Surrogate-model predictions

surrogate r2SCAN+rVV10 predicts that Ir₃Ge₇(110)/Ni₃P(110) has an ideal work of separation (W_sep) of 2.3 J/m².

surrogate r2SCAN+rVV10 gives TiAl(101) on WO3(001) (monoclinic tungsten trioxide structure) (remark: this method failed a lab check: a work of adhesion's change between two substrates) a separation work of 2.29 J/m².

surrogate r2SCAN+rVV10 predicts that Cu₂GeTe₃(101)/CaSO₄(001) (remark: this method failed a lab check: work of separation) has an ideal work of separation (W_sep) of 0.26 J/m².

surrogate r2SCAN+rVV10 gives HfH₂(112)/Ni₃Sn₄(001) an ideal work of separation (W_sep) of 2.1 J/m².

surrogate r2SCAN+rVV10 predicts that BeS(110)/Zr₃GeO₈(001) has an ideal work of separation (W_sep) of 1.12 J/m².

surrogate r2SCAN+rVV10 gives Mo(110)/Ca₃GeO(110) (remark: this method failed a lab check: work of separation) an ideal work of separation (W_sep) of 2.1 J/m².

surrogate r2SCAN+rVV10 gives BaAgSb(0001)/B(101̄1) an ideal work of separation (W_sep) of 0.82 J/m².

surrogate r2SCAN+rVV10 gives ThCu₂P₂(0001)/NiBr₂(0001) an ideal work of separation (W_sep) of 0.37 J/m².

surrogate r2SCAN+rVV10 gives Ti₃AlC₂(0001)/Cu₃Au(111) an ideal work of separation (W_sep) of 4.05 J/m².

surrogate r2SCAN+rVV10 gives BaCu₂O₂(100)/GdTaO₄(001) an ideal work of separation (W_sep) of 1.24 J/m².

surrogate r2SCAN+rVV10 gives LaZn(110)/TiO(201̄) an ideal work of separation (W_sep) of 1.73 J/m².

surrogate r2SCAN+rVV10 gives Be(101̄0)/FePt(100) an ideal work of separation (W_sep) of 5.23 J/m².

surrogate r2SCAN+rVV10 predicts that P63/mcm Y5Si3(0001) on F-43m AlSb(111)B (remark: this method failed a lab check: work of separation) has an ideal work of separation (W_sep) of 2 J/m².

surrogate r2SCAN+rVV10 gives Mo(110)/Ag₃Sn(100) an ideal work of separation (W_sep) of 3.21 J/m².

surrogate r2SCAN+rVV10 gives LaZn₅(0001)/ScGe(010) an ideal work of separation (W_sep) of 2.01 J/m².

surrogate r2SCAN+rVV10 gives Ta₂Si(101)/TiAl₃(101) an ideal work of separation (W_sep) of 3.81 J/m².

surrogate r2SCAN+rVV10 gives Hf₂Te(100)/Ni₃C(112̄3) an ideal work of separation (W_sep) of 2.9 J/m².

surrogate r2SCAN+rVV10 gives Ni₃Si(111)/In(001) an ideal work of separation (W_sep) of 2.2 J/m².

surrogate r2SCAN+rVV10 gives Ca(111)/Y₂Si₂O₇(110) (remark: this method failed a lab check: work of separation) an ideal work of separation (W_sep) of 1.1 J/m².

surrogate r2SCAN+rVV10 gives Ti₂O(011̄1)/MoN(101̄0) an ideal work of separation (W_sep) of 4.14 J/m².

surrogate r2SCAN+rVV10 predicts that TbTe(100)/hexagonal CdS(112̄0) (remark: this method failed a lab check: work of separation) has an ideal work of separation (W_sep) of 0.7 J/m².

surrogate r2SCAN+rVV10 predicts that Ni₃Si(110)/Bi₂O₂Se(103) (remark: this method failed a lab check: work of separation) has an ideal work of separation (W_sep) of 2.05 J/m².

surrogate r2SCAN+rVV10 predicts that Ag(110)/Ru₂B₃(101̄0) has an ideal work of separation (W_sep) of 2.68 J/m².

surrogate r2SCAN+rVV10 gives Mo(100)/CaS(100) (remark: this method failed a lab check: work of separation) an ideal work of separation (W_sep) of 1.45 J/m².

surrogate r2SCAN+rVV10 gives HfRu(110)/Hf₂Si(211) an ideal work of separation (W_sep) of 4.13 J/m².

surrogate r2SCAN+rVV10 predicts that HfW₂(100)/TbHg(110) has an ideal work of separation (W_sep) of 3.47 J/m².

surrogate r2SCAN+rVV10 gives Pm-3m CoAl(110) on R-3m Sb(01-15) an ideal work of separation (W_sep) of 1.88 J/m².

surrogate r2SCAN+rVV10 gives Sb₂Se₃(101)/KTaO₃(110) an ideal work of separation (W_sep) of 0.53 J/m².

surrogate r2SCAN+rVV10 predicts that P63/mcm Ti5Si3(0001) on P63/mmc Li3As(0001) (remark: this method failed a lab check: work of separation) has an ideal work of separation (W_sep) of 1.86 J/m².

surrogate r2SCAN+rVV10 predicts that Pmmn Cu3Sn(001) on P-3m1 Ti2O(01-11) has an ideal work of separation (W_sep) of 2.52 J/m².

surrogate r2SCAN+rVV10 predicts that Cr₂AlC(0001)/Si(110) (remark: this method failed a lab check: work of separation) has an ideal work of separation (W_sep) of 4.14 J/m².

surrogate r2SCAN+rVV10 predicts that LaH₂(111)/PdGa(100) has an ideal work of separation (W_sep) of 2 J/m².